Values estimated by a neural network for real and hypothetical materials.

ML-r²SCAN+rVV10 run on film of C2/m niobium diantimonide (20-1) on F-43m boron arsenide (100) (remark: this method failed a lab check) finished: interface separation energy = 1.44 J/m^2
ML-r²SCAN+rVV10 run on film of Fm-3m aluminum(111) on P4/nmm zirconium monosulfide (001) (remark: this method failed a lab check) finished: interface separation energy = 0.89 J/m^2
ML-r²SCAN+rVV10 run on film of P63/mmc Ti2GaC(0001) on C2/m Ni3Sn4(20-1) (remark: this method failed a lab check) finished: interface separation energy = 3.64 J/m^2
ML-r²SCAN+rVV10 run on C2/c SrGeO3(10-1) on C2/c BiVO4(010) (remark: this method failed a lab check) finished: interface separation energy = 0.85 J/m^2
ML-r²SCAN+rVV10 run on Pnma SrNbO3(010) on 4H SiC(10-10) (remark: this method failed a lab check) finished: interface separation energy = 2.64 J/m^2
ML-r²SCAN+rVV10 run on film of C2/m Ni3Sn4(20-1) on F-43m gallium arsenide (111)B (remark: this method failed a lab check) finished: interface separation energy = 1.56 J/m^2
ML-r²SCAN+rVV10 run on film of I4/m Ti4O5(001) on I-42d copper aluminum ditelluride (001) (remark: this method failed a lab check) finished: interface separation energy = 0.98 J/m^2
ML-r²SCAN+rVV10 run on film of P63/mmc titanium(10-11) on P4/mmm TaRu(110) (remark: this method failed a lab check) finished: interface separation energy = 5.20 J/m^2